Estimated by a model fitted to DFT

{"compound": "rutile SnO2", "system": "Ca_Sn substitutional defect and the Na_Sn substitutional defect on neighbouring sites", "method": "ML-estimated HSE06", "remark": "shallow levels aren't counted", "thermodynamic charge transition level (0/-1) from the valence band [eV]": 0.91}
{"compound": "α-quartz GeO2", "space_group": "P3121", "system": "complex of a scandium atom occupying a germanium site and interstitial lithium", "method": "surrogate HSE06", "remark": "shallow levels aren't counted", "E(+1/0) − E_VBM [eV]": 1}
{"compound": "zinc-blende InP", "space_group": "F-43m", "system": "N on P's site next to a vacancy of P", "method": "ML-predicted HSE06", "remark": "shallow levels aren't counted", "+3/+1 level, VBM-referenced [eV]": 0.28}
{"compound": "α-Al2O3", "space_group": "R-3c", "system": "nearest-neighbor pair of Si replacing an Al atom and a Si_Al substitution", "method": "ML-estimated HSE06", "remark": "shallow levels aren't counted", "0/-2 thermodynamic level (from VBM) [eV]": 6.9}
{"compound": "crystalline InGaZnO4, with Ga and Zn ordered in rows", "system": "complex of Sr on the In sublattice and the Y_In substitutional defect at nearest-neighbour separation", "method": "surrogate HSE06", "remark": "shallow levels aren't counted", "ε(+1/0) above the valence band maximum [eV]": 0.23}
{"compound": "β-Si3N4", "system": "complex of the Li_i defect and C occupying one Si site at nearest-neighbour separation", "method": "ML-estimated HSE06", "remark": "shallow levels aren't counted", "ε(0/-1) referenced to the valence band edge [eV]": 3.17}
{"compound": "cubic Y2O3", "system": "extra, interstitial N atom beside substitutional P on the Y sublattice", "method": "ML-HSE06", "remark": "shallow levels aren't counted", "-1/-3 thermodynamic level (from VBM) [eV]": 4.49}
{"compound": "molybdenite (MoS2)", "space_group": "P63/mmc", "system": "complex of the Ga_Mo substitutional defect and the Ti-on-Mo substitution at nearest-neighbour separation", "method": "ML-HSE06", "remark": "shallow levels aren't counted", "energy of the -1/-2 transition above the valence band top [eV]": 0.51}
{"compound": "zinc-blende SiGe", "system": "P on Ge's site next to interstitial Na, an ordered alloy", "method": "ML-HSE06", "remark": "shallow levels aren't counted", "+2/0 level relative to the VBM [eV]": 0.77}
{"compound": "zinc-blende BAs", "system": "complex of the O interstitial and the Sr_B substitutional defect at nearest-neighbour separation", "method": "ML-predicted HSE06", "remark": "shallow levels aren't counted", "ε(+1/0) referenced to the valence band edge [eV]": 0.64}
{"compound": "HfZrO4", "space_group": "Pc", "system": "Ta on Hf's site next to Ti on Zr's site, an ordered alloy", "method": "ML-predicted HSE06", "remark": "shallow levels aren't counted", "ε(+2/+1) − E_V [eV]": 0.41}
{"compound": "beta-Ga2O3", "space_group": "C2/m", "system": "Mo on the Ga sublattice and La on the Ga sublattice on neighbouring sites", "method": "estimated HSE06", "remark": "shallow levels aren't counted", "(+2/+1) level measured from the valence band maximum [eV]": 2.04}
{"compound": "hexagonal La2O3", "system": "Mn_La substitution paired with a V_O vacancy", "method": "surrogate HSE06", "remark": "shallow levels aren't counted", "transition level above valence band (-3/-4) [eV]": 5.1}
{"compound": "monoclinic HfO2", "system": "W on Hf's site next to W on Hf's site", "method": "estimated HSE06", "remark": "shallow levels aren't counted", "E(0/-1) − E_VBM [eV]": 4.79}
{"compound": "monoclinic ZrO2", "system": "Ba substituting for Zr with one Be atom in an interstitial position as its nearest neighbour", "method": "estimated HSE06", "remark": "shallow levels aren't counted", "thermodynamic +2/0 level above the valence band [eV]": 1.18}
{"compound": "cuprite (Cu2O)", "system": "Na on Cu's site next to Sc on Cu's site", "method": "surrogate HSE06", "remark": "shallow levels aren't counted", "+2/+1 ionization level above the VBM [eV]": 1.13}
{"compound": "wurtzite GaN", "system": "Hf on Ga's site next to Sn on Ga's site", "method": "surrogate HSE06", "remark": "shallow levels aren't counted", "location of ε(+2/+1) above the valence band edge [eV]": 3.09}
{"compound": "anatase TiO2", "system": "one W atom in place of a host Ti atom with one B atom in place of a host Ti atom as its nearest neighbour", "method": "estimated HSE06", "remark": "shallow levels aren't counted", "thermodynamic charge transition level (+2/+1) from the valence band [eV]": 0.72}
{"compound": "alpha-quartz SiO2", "space_group": "P3221", "system": "nearest-neighbor pair of Y in place of one Si atom and As substituting for Si", "method": "ML-estimated HSE06", "remark": "shallow levels aren't counted", "transition level above valence band (+2/+1) [eV]": 0.18}
{"compound": "bulk 2H-WS2", "system": "extra, interstitial O atom beside Sc at a W site", "method": "ML-estimated HSE06", "remark": "shallow levels aren't counted", "transition level above valence band (0/-1) [eV]": 0.15}
{"compound": "germanium", "system": "Te_Ge substitutional defect immediately neighbouring the V_Ge defect", "method": "estimated HSE06", "remark": "shallow levels aren't counted", "+1/0 ionization level above the VBM [eV]": 0.02}
{"compound": "zircon, ZrSiO4", "system": "aluminum atom occupying a silicon site next to tellurium substituting for oxygen", "method": "estimated HSE06", "remark": "shallow levels aren't counted", "thermodynamic +2/+1 level above the valence band [eV]": 1.31}
{"compound": "2H-AlN", "system": "As_N-B_Al complex", "method": "ML-predicted HSE06", "remark": "shallow levels aren't counted", "+3/+2 thermodynamic level (from VBM) [eV]": 0.61}
{"compound": "fluorite CeO2", "system": "Cd_Ce-Y_Ce complex", "method": "ML-predicted HSE06", "remark": "shallow levels aren't counted", "transition level above valence band (-1/-3) [eV]": 1.24}